Surrogate-model predictions

4H-SiC (space group P6₃mc, no. 186), complex formed by aluminum incorporated on the carbon sublattice and oxygen incorporated on the carbon sublattice
functional: ML-estimated hybrid DFT (HSE06)
remark: shallow levels aren't counted
transition level below conduction band (+2/+1): 2.67 eV